YNiGe$_{4}$ (Cmcm) by ML-r2SCAN meta-GGA (remark: without LO-TO splitting) → highest Γ-point phonon frequency 268 cm⁻¹